| crystal | symmetry | method | electron effective mass m* [mₑ] |
|---|---|---|---|
| AuCsSiTe3 | C2/m | ML-r2SCAN+rVV10 | 0.44 |
| MgAgRbTe2 | Cmme | ML-r2SCAN+rVV10 | 0.34 |
| Mn2RbCl5 | P-4m2 | ML-r2SCAN+U+rVV10 | 4.1 |
| Ca5Ge2P6 | Pbam | ML-r2SCAN | 0.249 |
| NbRbSe2 | Pnma | ML-r2SCAN+rVV10 | 1.19 |
| TiTlLi2Cl6 | P1 | ML-r2SCAN+U+rVV10 | 11.8 |
| Ni6Fe10O21 | P-3 | ML-r2SCAN+U | 6.7 |
| strontium pyroniobate | C2/m | ML-r2SCAN | 2.57 |
| NaLiC5O5·2H2O | Pbcm | ML-r2SCAN+rVV10 | 3.6 |
| Ba9TiSi5SnSe21 | R3 | ML-r2SCAN | 10.9 |
| Rh2Se2IF | Cm | ML-r2SCAN+rVV10 | 0.52 |
| Al2RbKI6Cl2 | P4/nbm | ML-r2SCAN+rVV10 | 0.49 |
| TiLiCs2F6 | C2/m | ML-r2SCAN+U | 34 |
| Ca3NiTe2RuO11 | P1 | ML-r2SCAN | 2.17 |
| tetraphosphorus trisulfide diiodide | P-1 | ML-r2SCAN+rVV10 | 2.42 |
| SnCa4As4 | Cc | ML-r2SCAN | 0.47 |
| Ca3Be6Y5O16F | P6_3/m | ML-r2SCAN | 0.95 |
| Co2Sr2KF11 | R3m | ML-r2SCAN+U | 30 |
| Rb3NbO4 | I-42m | ML-r2SCAN+rVV10 | 0.56 |
| BaAsF5 | C2/c | ML-r2SCAN+U | 2.18 |
| FrSnSe2S | P-1 | ML-r2SCAN+rVV10 | 0.56 |
| thallium hexafluorosilicate | Fm-3m | ML-r2SCAN | 0.62 |
| Hf4Lu2SrS12 | C2/m | ML-r2SCAN+rVV10 | 0.73 |
| MnTa4O12 | P1 | ML-r2SCAN+U | 3.9 |
| Mg3Ba2O5 | Cmcm | ML-r2SCAN | 0.62 |
| Cs2PbF6 | P-3m1 | ML-r2SCAN | 1.12 |
| Rb3SnNp2O9 | P-1 | ML-r2SCAN | 3.4 |
| Al16C8SeS7 | I-4 | ML-r2SCAN | 0.37 |
| Be10(CO3)(AsO4)6 | P1 | ML-r2SCAN | 0.66 |
| AgYCaSe3 | P2_1/m | ML-r2SCAN+rVV10 | 0.46 |
| CoTl2SbSe4O16 | P1 | ML-r2SCAN+U | 3.0 |
| NaNb4O13As | Cmcm | ML-r2SCAN | 0.99 |